These calculated values have been blurred a little, so none is exact.

Property: conduction offset (film less substrate); system: I4122 CdAs2(110) on C2/c SrAl4O7(100); approximate r2SCAN+rVV10 with HSE06 band edges value: about -0.5 eV.
Going by approximate r2SCAN+rVV10 with HSE06 band edges, the conduction offset (film less substrate) for an indium monoselenide (0001) (P63/mmc)/tetragonal barium trisulfide (101) junction should be about -2.18 eV.
Note that the approximate r2SCAN+rVV10 with HSE06 band edges conduction offset (film less substrate) for a rhombohedral RbTbS2(10-14)/cubic zinc diselenide (110) junction (remark: 4f levels left out) is 0.71 eV.
The value we adopt for the approximate r2SCAN+rVV10 with HSE06 band edges conduction offset (film less substrate) of a tetragonal tin monoxide (001)/monoclinic yttrium tantalate (001) junction is -1.6 eV.
Method: approximate r2SCAN+rVV10 with HSE06 band edges; property: conduction offset (film less substrate); structure: a monoclinic ScAl3N4(010) [wurtzite (11-20)]/fluorite calcium fluoride (111) junction; value: -0.04 eV.
For reference, the approximate r2SCAN+rVV10 with HSE06 band edges conduction offset (film less substrate) for a trigonal Hf2N2S(0001)/trigonal CaZn2P2(0001) junction is -0.95 eV.
What does approximate r2SCAN+rVV10 with HSE06 band edges give for the conduction offset (film less substrate) of a hexagonal tungsten diselenide (0001)/monoclinic zirconium trisulfide (001) junction? 0.9 eV.
Approximate r2SCAN+rVV10 with HSE06 band edges predicts the conduction offset (film less substrate) for a tetragonal PZT 50/50 (110) [perovskite (100)]/c-BN(100) junction to be -3.21 eV.
Approximate r2SCAN+rVV10 with HSE06 band edges predicts the conduction offset (film less substrate) for a trigonal CaMg2Bi2(10-11)/orthorhombic ScAlN2(100) [wurtzite (11-20)] junction to be about -2.06 eV.
